Machine-learning estimates, not calculations

When I migration by the interstitial mechanism in BN (space group F-43m) (zinc-blende, charge -1) is calculated with surrogate DFT (r2SCAN), the migration barrier is 2.77 eV. When V_N-mediated C_N diffusion in orthorhombic Si2N2O (neutral charge state) is calculated with ML-DFT (r2SCAN), the migration barrier is 4.58 eV. When interstitial titanium diffusion in bixbyite In2O3 (2+ charge state) is calculated with estimated DFT (r2SCAN), the migration barrier is 1.46 eV. We ran ML-predicted hybrid DFT (HSE06) on Sn migration by the vacancy mechanism in SiC (space group F-43m) (3C, on C's site, paired with a vacancy of C, charge -2) and found that its migration barrier is 4.98 eV.